Estimated by a model fitted to DFT

Q: What does ML-predicted r2SCAN give for V_C-mediated Cu_C diffusion in diamond-cubic carbon (space group #227) (q=+1)?
A: The migration barrier is 6.88 eV.

Q: What does ML-estimated HSE06 give for the complex formed by a carbon interstitial and a lithium interstitial in hexagonal lanthanum sesquioxide (space group #164) (remark: shallow levels aren't counted)?
A: The transition level above valence band (-1/-3) is 5.23 eV.

Q: What does ML-predicted r2SCAN give for V_O-mediated N_O diffusion in polar orthorhombic hafnium(IV) oxide (space group #29) (q=-1)?
A: The migration barrier is 2.73 eV.

Task: estimate the ML-estimated HSE06 result for the complex formed by a chlorine dopant on a selenium site and a phosphorus dopant on a selenium site in zinc blende ZnSe (space group #216).
Answer: binding energy (positive if they attract) (Fermi level at the valence band's top) -0.03 eV

Q: What does estimated r2SCAN give for Ag migration by the interstitial mechanism in ZrO2 (space group P42/nmc) (tetragonal, charge +2)?
A: The migration barrier is 1.96 eV.

Q: What does ML-r2SCAN give for migration of the chromium interstitial in ordered ferroelectric hafnium zirconate (space group #7) (q=+3)?
A: The migration barrier is 2.63 eV.

Task: estimate the surrogate HSE06 result for the complex formed by an iron dopant on a zinc site and a magnesium dopant on a zinc site in B4 zinc monoxide.
Answer: binding energy (positive if they attract) (Fe_Zn(0) + Mg_Zn(0) → Fe_Zn–Mg_Zn(0)) 0.02 eV

Task: estimate the ML-HSE06 result for the complex formed by a beryllium interstitial and a sodium interstitial in cubic yttrium sesquioxide (space group #206) (remark: shallow levels aren't counted).
Answer: transition level above valence band (+3/+1) 4.03 eV

Q: What does estimated r2SCAN give for migration of the arsenic interstitial in rock salt magnesium monoxide (space group #225) (q=+1)?
A: The migration barrier is 1.08 eV.

Q: What does ML-estimated HSE06 give for migration of the scandium interstitial in 4H-carborundum (space group #186) (q=+1)?
A: The migration barrier is 2.75 eV.

Task: estimate the ML-predicted HSE06 result for the complex formed by an indium dopant on a zinc site and a niobium dopant on a zinc site in cubic zinc monosulfide.
Answer: binding energy (positive if they attract) (In_Zn(+1) + Nb_Zn(-1) → In_Zn–Nb_Zn(0)) 0.55 eV

Q: What does ML-HSE06 give for Al on Sn's site next to Y on Sn's site in alpha-SnO (space group P4/nmm) (remark: shallow levels aren't counted)?
A: The transition level above valence band (+1/0) is 0.08 eV.

Q: What does ML-HSE06 give for the complex formed by a lanthanum dopant on a gallium site and a nickel interstitial in beta-gallium sesquioxide (space group #12)?
A: The binding energy (positive if they attract) (between neutral defects) is 0.19 eV.

Q: What does surrogate HSE06 give for V_O-mediated S_O diffusion in zircon-type ZrSiO₄ (space group #141) (q=+2)?
A: The migration barrier is 2.34 eV.

Q: What does estimated HSE06 give for the complex formed by a magnesium dopant on a cerium site and a selenium dopant on an oxygen site in ceria (ceric oxide) (space group #225)?
A: The binding energy (positive if they attract) (Mg_Ce(-2) + Se_O(+2) → Mg_Ce–Se_O(0)) is 1.87 eV.

Q: What does ML-r2SCAN give for Bi migration by the interstitial mechanism in BeO (space group P63mc) (wurtzite, charge +1)?
A: The migration barrier is 1.52 eV.

Q: What does ML-HSE06 give for interstitial Na next to interstitial Na in alpha-quartz SiO2 (space group P3221)?
A: The binding energy (positive if they attract) (Na_i(+1) + Na_i(+1) → Na_i–Na_i(+2)) is -1.08 eV.

Q: What does surrogate HSE06 give for W on B's site next to interstitial C in h-BN (space group P63/mmc)?
A: The binding energy (positive if they attract) (W_B(+1) + C_i(+1) → W_B–C_i(+2)) is 1.86 eV.

Q: What does ML-predicted HSE06 give for Cd on Cu's site next to Y on Cu's site in Cu2O (space group Pn-3m)?
A: The binding energy (positive if they attract) (Cd_Cu(+1) + Y_Cu(+2) → Cd_Cu–Y_Cu(+3)) is -0.75 eV.

Task: estimate the surrogate HSE06 result for the complex formed by a manganese dopant on a silicon site and an oxygen dopant on a nitrogen site in beta-trisilicon tetranitride (space group #176).
Answer: binding energy (positive if they attract) (Mn_Si(0) + O_N(+1) → Mn_Si–O_N(+1)) 0.56 eV

Task: estimate the estimated HSE06 result for the complex formed by an oxygen substitutional and a sulfur substitutional in diamond-cubic germanium (space group #227).
Answer: binding energy (positive if they attract) (between neutral defects) 1.56 eV

Q: What does ML-HSE06 give for the complex formed by a carbon dopant on an arsenic site and a magnesium dopant on a gallium site in zinc blende gallium monoarsenide?
A: The binding energy (positive if they attract) (between neutral defects) is -0.15 eV.

Q: What does estimated HSE06 give for the complex formed by a hafnium dopant on a cadmium site and a nickel interstitial in cubic cadmium(II) telluride (remark: shallow levels aren't counted)?
A: The transition level below conduction band (+2/0) is 0.09 eV.

Task: estimate the ML-HSE06 result for the complex formed by a potassium dopant on an aluminum site and an yttrium dopant on an aluminum site in alpha-aluminum(III) oxide (remark: shallow levels aren't counted).
Answer: transition level above valence band (+1/0) 0.7 eV

Q: What does ML-predicted HSE06 give for the complex formed by a sodium dopant on an indium site and a fluorine interstitial in bixbyite diindium trioxide (space group #206)?
A: The binding energy (positive if they attract) (Na_In(+1) + F_i(0) → Na_In–F_i(+1)) is 1.16 eV.

Q: What does ML-predicted HSE06 give for B on Zn's site next to C on Te's site in ZnTe (space group F-43m) (remark: shallow levels aren't counted)?
A: The transition level above valence band (+1/-1) is 0.04 eV.

Task: estimate the ML-predicted HSE06 result for Al on Si's site next to Pd on Si's site in diamond cubic Si (space group Fd-3m) (remark: shallow levels aren't counted).
Answer: transition level above valence band (+1/0) 0.38 eV

Task: estimate the surrogate HSE06 result for the complex formed by an aluminum dopant on an indium site and a rhenium dopant on an indium site in monoclinic indium gallium zinc oxide (InGaZnO₄) (space group #10) (ordered alloy).
Answer: binding energy (positive if they attract) (Al_In(0) + Re_In(+4) → Al_In–Re_In(+4)) 0.09 eV

Task: estimate the ML-estimated HSE06 result for the complex formed by a carbon dopant on an oxygen site and a carbon interstitial in cubic scandium sesquioxide (space group #206) (remark: shallow levels aren't counted).
Answer: transition level above valence band (0/-2) 4.37 eV

Q: What does ML-HSE06 give for the complex formed by a barium dopant on an aluminum site and a lithium dopant on a lanthanum site in rhombohedral lanthanum aluminium oxide (remark: shallow levels aren't counted)?
A: The transition level above valence band (+1/0) is 0.8 eV.

Q: What does ML-r2SCAN give for As migration by the vacancy mechanism in YF3 (space group Pnma) (orthorhombic, on F's site, paired with a vacancy of F, charge -1)?
A: The migration barrier is 1.52 eV.

Task: estimate the ML-predicted HSE06 result for the complex formed by a strontium dopant on a tungsten site and a tantalum dopant on a tungsten site in 2H-tungsten(IV) selenide.
Answer: binding energy (positive if they attract) (Sr_W(0) + Ta_W(-1) → Sr_W–Ta_W(-1)) 0.33 eV